# Estimates from a network trained on simulations (not simulated directly)

Compound, Space group, Case, Method, Remark, Result
monoclinic Sc2S3, C2/m, "Zr(Sc), in the growth that favours it most", ML-r2SCAN with HSE06 band edges, further charges may be stable, defect formation energy at mid-gap -0.73 eV
Tb3MnSiO7, P63, "Mn vacancy, in the growth that favours it most", ML-r2SCAN with HSE06 band edges, further charges may be stable, defect formation energy at mid-gap -0.32 eV
monoclinic In2Ti2O7, C2/m, "Mg(In), in the growth that favours it most", ML-r2SCAN with HSE06 band edges, further charges may be stable, defect formation energy at mid-gap 0.71 eV
orthorhombic HgAs4, P212121, "Cu(i), in the growth that favours it most", ML-r2SCAN+rVV10 with HSE06 band edges, further charges may be stable, defect formation energy at mid-gap 0.79 eV
Ga7BN8, Cm, Mg on Ga's site, "an ML model of the study of a defect (r2SCAN, against HSE06's band edges)", further charges may be stable, "E_form (mid-gap Fermi level, growth conditions favoring the defect) 0.52 eV"
orthorhombic BeAlBO4, Cmcm, "V(O), in the growth that favours it most", ML-r2SCAN with HSE06 band edges, further charges may be stable, defect formation energy at mid-gap 2.88 eV
monoclinic RbP3O8, Pc, "F(i), in the growth that favours it most", ML-r2SCAN with HSE06 band edges, further charges may be stable, defect formation energy at mid-gap 0.59 eV
tetragonal In2TeSe4, I4/m, I(Te), "an ML model of the study of a defect (r2SCAN+rVV10, against HSE06's band edges)", further charges may be stable, "E_form (mid-gap Fermi level, growth conditions favoring the defect) 0.98 eV"
tetragonal CaSn2Te3, I4/mmm, "N(Te), in the growth that favours it most", ML-r2SCAN+rVV10 with HSE06 band edges, further charges may be stable, defect formation energy at mid-gap 2.00 eV
cubic Ba4Sb6O19, I23, "Cl(O), in the growth that favours it most", ML-r2SCAN with HSE06 band edges, further charges may be stable, defect formation energy at mid-gap -0.28 eV
monoclinic Hg3Zn5Se8, Pm, "Hg(Se), in the growth that favours it most", ML-r2SCAN+rVV10 with HSE06 band edges, further charges may be stable, defect formation energy at mid-gap 1.37 eV
PbAl2S3, P-31m, "S on Al's site, in the growth that favours it most", ML-r2SCAN with HSE06 band edges, further charges may be stable, defect formation energy at mid-gap 2.55 eV
monoclinic Sr5P8, C2/m, "C(P), in the growth that favours it most", ML-r2SCAN+rVV10 with HSE06 band edges, further charges may be stable, defect formation energy at mid-gap 2.92 eV
Mo3Se3S2O, P-6m2, "Nb on Mo's site, in the growth that favours it most", ML-r2SCAN+rVV10 with HSE06 band edges, further charges may be stable, defect formation energy at mid-gap -0.15 eV
monoclinic RhSbAs, P21/c, "H(i), in the growth that favours it most", ML-r2SCAN with HSE06 band edges, further charges may be stable, defect formation energy at mid-gap 1.48 eV
monoclinic Al2TeSe2, Cc, Si(Al), "an ML model of the study of a defect (r2SCAN+rVV10, against HSE06's band edges, with one trapped carrier's self-interaction removed)", further charges may be stable, "E_form (mid-gap Fermi level, growth conditions favoring the defect) 1.09 eV"
B3 BeTe, -, F(Te), "an ML model of the study of a defect (r2SCAN+rVV10, against HSE06's band edges)", further charges may be stable, "E_form (mid-gap Fermi level, growth conditions favoring the defect) 2.99 eV"
Ba3SrMg8As8, P-3m1, "Al on Mg's site, in the growth that favours it most", ML-r2SCAN+rVV10 with HSE06 band edges, further charges may be stable, defect formation energy at mid-gap -0.12 eV
orthorhombic S2WO6, P212121, "F(O), in the growth that favours it most", ML-r2SCAN with HSE06 band edges, further charges may be stable, defect formation energy at mid-gap 0.79 eV
monoclinic In26HgMoP42, Pm, "P(In), in the growth that favours it most", ML-r2SCAN+rVV10 with HSE06 band edges, further charges may be stable, defect formation energy at mid-gap 1.09 eV
BaTe2O6, Cmcm, Sn on Te's site, "an ML model of the study of a defect (r2SCAN, against HSE06's band edges, with one trapped carrier's self-interaction removed)", further charges may be stable, "E_form (mid-gap Fermi level, growth conditions favoring the defect) 1.44 eV"
Sr2Zn2As3, C2/m, "N on As's site, in the growth that favours it most", ML-r2SCAN with HSE06 band edges, further charges may be stable, defect formation energy at mid-gap 2.35 eV
monoclinic CuCdAlS3, Cm, V(S), "an ML model of the study of a defect (r2SCAN, against HSE06's band edges)", further charges may be stable, "E_form (mid-gap Fermi level, growth conditions favoring the defect) 1.72 eV"
hexagonal AlP, P63mc, Hg(i), "an ML model of the study of a defect (r2SCAN+rVV10, against HSE06's band edges)", further charges may be stable, "E_form (mid-gap Fermi level, growth conditions favoring the defect) 3.06 eV"